# Properties predicted by machine learning for materials that may not exist (not first-principles results)

When rhombohedral InF3(10-14) on top of tetragonal PbTiO3(100) is calculated with ML-r²SCAN+rVV10 with HSE06 band edges, the valence band lineup (InF3 measured from PbTiO3) is -3.68 eV.